Learned estimates of DFT results (not first-principles results):

Calculations on Ru1 Sr1 Zn1 (No. 63) with ML-r2SCAN+rVV10 yield an E_form of -0.07 eV per atom.